Properties predicted by machine learning for known or invented materials:

ML-r2SCAN predicts that ordered Hf0.5Ti0.5NbAl0.5Ga0.5 in I4mm has a mean linear thermal expansion at 300 K of 7.7 ppm/K.

ML-r2SCAN, quasi-harmonic to first order predicts that Nb2TmAs4 in Cmcm has a mean linear thermal expansion at 300 K by r2SCAN of 10.1 10⁻⁶/K.

ML-r2SCAN, quasi-harmonic to first order gives Zn6Li3B6CN6 in F-43m a mean linear thermal expansion at 300 K by r2SCAN of 10.0 10⁻⁶/K.

ML-r2SCAN, quasi-harmonic to first order predicts that ordered NaHf2Mg2Ta0.5Nb0.5 in Amm2 has a mean linear thermal expansion at 300 K by r2SCAN of 15.2 10⁻⁶/K.

ML-r2SCAN gives Al2BeSe4 in I-4 a mean linear thermal expansion at 300 K of 7.8 ppm/K.

ML-r2SCAN+rVV10 gives HfPu3Se8 in P-1 a mean linear thermal expansion at 300 K of 11.6 ppm/K.

ML-r2SCAN, quasi-harmonic to first order predicts that HfGe in P213 has a mean linear thermal expansion at 300 K by r2SCAN of 10.1 10⁻⁶/K.

ML-r2SCAN predicts that ordered BeSi0.125Sn0.875Sb2 in I-4 has a mean linear thermal expansion at 300 K of 6.4 ppm/K.